Estimated by a model fitted to DFT

Compound, Functional, Remark, Result
AgMg (110) on top of tugarinovite-structured WO2 (100), ML-predicted r2SCAN+rVV10, "this method has passed no lab check, and failed one on pairs that react", interface separation energy 1.63 J m⁻²
hexagonal Ru (10-10)/rhombohedral RbPrSe2 (0001) junction, ML-predicted r2SCAN+rVV10, this method failed a lab check: work of separation, work of separation per unit area 0.62 J m⁻²
tetragonal Pt2Si (100)/hexagonal Tm (10-11) junction, ML-predicted r2SCAN+rVV10, -, work of separation per unit area 4.26 J m⁻²
orthorhombic Ti6Ge5 (110)/orthorhombic TiGe2 (111) junction, ML-predicted r2SCAN+rVV10, -, work of separation per unit area 3.15 J m⁻²
Pm-3m ZrRh3(100) on Fm-3m NiSi2(110), ML-predicted r2SCAN+rVV10, -, work of separation per unit area 4.46 J m⁻²
tetragonal NbAs (101)/hexagonal AlN (10-10) junction, ML-predicted r2SCAN+rVV10, this method failed a lab check: work of separation, work of separation per unit area 1.58 J m⁻²
P63/mcm Ta5N6(10-10) on I41/a AgTcO4(001), ML-predicted r2SCAN+rVV10, this method failed a lab check: work of separation, work of separation per unit area 3.12 J m⁻²
Pm-3m TmAu(110) on P-6m2 ZrTe(10-10), ML-predicted r2SCAN+rVV10, -, work of separation per unit area 1.4 J m⁻²
tetragonal ZrAl3 (101)/cubic SrTl (110) junction, ML-predicted r2SCAN+rVV10, -, work of separation per unit area 1.79 J m⁻²
I-42m Cu2ZnGeSe4(001) on I4/mcm AgAuF4(100), ML-predicted r2SCAN+rVV10, -, work of separation per unit area 0.51 J m⁻²
Ta(110) on Co-ended CoSi(111) (FeSi structure), ML-predicted r2SCAN+rVV10, "this method has passed no lab check, and failed one on pairs that react", interface separation energy 4.51 J m⁻²
hexagonal Ti (10-11)/tetragonal Mo2N (001) junction, ML-predicted r2SCAN+rVV10, -, work of separation per unit area 4.67 J m⁻²
cubic CoAl (110)/tetragonal KrF2 (101) junction, ML-predicted r2SCAN+rVV10, this method failed a lab check: work of separation, work of separation per unit area 5.23 J m⁻²
TaN (10-10) [P-62m]/monoclinic HfTe3 (001) junction, ML-predicted r2SCAN+rVV10, -, work of separation per unit area 1.86 J m⁻²
Pnnm Pd2B(010) on Pnnm PtO2(010), ML-predicted r2SCAN+rVV10, this method failed a lab check: work of separation, work of separation per unit area 4.39 J m⁻²
R-3m RbHoSe2(10-14) on F-43m TaRuSb(110), ML-predicted r2SCAN+rVV10, -, work of separation per unit area 1.07 J m⁻²
cubic PrB6 (111)/tetragonal TaO2 (101) junction, ML-predicted r2SCAN+rVV10, -, work of separation per unit area 1.91 J m⁻²
P-31c Ti3O(0001) on R-3m Ca2PI(0001), ML-predicted r2SCAN+rVV10, this method failed a lab check: work of separation, work of separation per unit area 0.82 J m⁻²
P42/mnm MoO2(001) on I4/mmm TiAl3(001), ML-predicted r2SCAN+rVV10, -, work of separation per unit area 2.9 J m⁻²
hexagonal Pt2Ge (10-10)/tetragonal IrO2 (100) junction, ML-predicted r2SCAN+rVV10, -, work of separation per unit area 2.38 J m⁻²
cubic Fe (111)/tetragonal SrGa4 (101) junction, ML-predicted r2SCAN+rVV10, -, work of separation per unit area 2.97 J m⁻²
Pm-3m NiAl(111) on P63/mmc La(0001), ML-predicted r2SCAN+rVV10, -, work of separation per unit area 3.47 J m⁻²
rhombohedral BaTiF6 (10-10)/tetragonal Cu2ZnGeS4 (001) junction, ML-predicted r2SCAN+rVV10, -, work of separation per unit area 0.23 J m⁻²
hexagonal Ho (0001)/cubic V3Ge (110) junction, ML-predicted r2SCAN+rVV10, -, work of separation per unit area 3.56 J m⁻²